Estimated by a model fitted to DFT

Crystal  Symmetry  System  Theory  Remark  Result
α-quartz SiO2  P3221  P on Si's site next to interstitial Cu  estimated HSE06  shallow levels aren't counted  transition level above valence band (0/-2) 7.15 eV
4H-SiC  -  B_C-S_Si pair  estimated HSE06  shallow levels aren't counted  transition level above valence band (+1/0) 2.57 eV
diamond (C)  -  Cl_C-O_C pair  ML-estimated HSE06  shallow levels aren't counted  transition level above valence band (+3/+2) 0.3 eV
hexagonal La₂O₃  -  S_O-Zr_La pair  ML-predicted HSE06  shallow levels aren't counted  transition level above valence band (+7/+5) 1.03 eV
zircon (ZrSiO₄)  -  Cd_Si-Sn_Zr pair  ML-HSE06  shallow levels aren't counted  transition level above valence band (+1/0) 0.54 eV
zincblende InP  F4̄3m  Ga_P-Re_In pair  estimated HSE06  shallow levels aren't counted  transition level above valence band (+2/+1) 0.26 eV
wurtzite AlN  P63mc  Ga on Al's site next to Ta on Al's site  estimated HSE06  shallow levels aren't counted  transition level above valence band (-1/-2) 5.46 eV
rutile SnO₂  -  As_O-Ba_Sn pair  surrogate HSE06  shallow levels aren't counted  transition level above valence band (+3/+1) 1.72 eV
rutile TiO2  P42/mnm  Sr on Ti's site next to interstitial Fe  ML-HSE06  shallow levels aren't counted  transition level above valence band (-1/-2) 3.23 eV
ZrHfO₄  Pc  Ca_Zr-W_Hf pair, an ordered alloy  estimated HSE06  shallow levels aren't counted  transition level above valence band (+2/0) 0.87 eV
rhombohedral perovskite AlLaO₃  -  C_La-Cl_O pair  estimated HSE06  shallow levels aren't counted  transition level above valence band (+4/+3) 0.2 eV
rutile GeO₂  -  Lu_Ge-Sc_Ge pair  surrogate HSE06  shallow levels aren't counted  transition level above valence band (0/-1) 0.86 eV
baddeleyite (ZrO₂)  -  Sb_Zr-Beᵢ pair  surrogate HSE06  shallow levels aren't counted  transition level above valence band (+1/-1) 4.48 eV
wurtzite BeO  P63mc  Li on Be's site next to Si on O's site  estimated HSE06  shallow levels aren't counted  transition level above valence band (+1/0) 3.97 eV
bixbyite Sc₂O₃  -  Nb_Sc-Cuᵢ pair  estimated HSE06  shallow levels aren't counted  transition level above valence band (+3/+2) 3.45 eV
ZnTe  F4̄3m  N_Te-Feᵢ pair  ML-HSE06  shallow levels aren't counted  transition level above valence band (+1/0) 0.74 eV
hafnon (HfSiO₄)  -  Al_Si-C_Si pair  ML-HSE06  shallow levels aren't counted  transition level above valence band (+1/0) 0.63 eV
monoclinic Ga₂O₃  -  Mo_Ga-Liᵢ pair  estimated HSE06  shallow levels aren't counted  transition level above valence band (+3/+2) 1.7 eV
baddeleyite-type HfO₂  -  Ti_Hf-W_Hf pair  ML-predicted HSE06  shallow levels aren't counted  transition level above valence band (-1/-2) 5.08 eV
c-BN  -  Sb_B-Clᵢ pair  ML-estimated HSE06  shallow levels aren't counted  transition level above valence band (+3/+2) 1.94 eV
tetragonal SrTiO3  I4/mcm  Si on Ti's site next to interstitial Co  surrogate HSE06  shallow levels aren't counted  transition level above valence band (+2/+1) 2.16 eV
MgO  Fm-3m  As on O's site next to Nb on Mg's site  ML-predicted HSE06  shallow levels aren't counted  transition level above valence band (+4/+3) 0.71 eV
2H-WS2  P63/mmc  O on S's site next to Ti on W's site  estimated HSE06  shallow levels aren't counted  transition level above valence band (-1/-2) 0.71 eV
diamond cubic Si  Fd3̄m  P_Si-Coᵢ pair  ML-estimated HSE06  shallow levels aren't counted  transition level above valence band (+2/+1) 0.6 eV